These calculated values have been blurred a little, so none is exact

The As–Si complex (As_C–Si_C) in diamond (carbon) was studied in approximate hybrid DFT (HSE06), where its binding energy E_b (Fermi level in the middle of the gap, positive if bound) equals -2.31 eV.
Within approximate hybrid DFT (HSE06), the F–N complex (F_C–N_C) in 4H-silicon carbide is found to have a binding energy E_b (F_C¹⁺ + N_C¹⁺ -> (F_C–N_C)²⁺, positive if bound) of -0.07 eV.
Within approximate hybrid DFT (HSE06), the S–vacancy complex (S_O–Va_O) in α-quartz silica [P3₂21, #154] (remark: S_O–v_O(+2) has rearranged away from the named sites; S_O–v_O(+2) may not be converged) is found to have a binding energy E_b (S_O⁰ + Va_O²⁺ -> (S_O–Va_O)²⁺, positive if bound) of 0.9 eV.
The Cd–Li complex (Cd_Ga–Li_Ga) in wurtzite gallium nitride was studied in approximate hybrid DFT (HSE06), where its binding energy E_b (Cd_Ga¹⁻ + Li_Ga¹⁻ -> (Cd_Ga–Li_Ga)²⁻, positive if bound) equals -0.08 eV.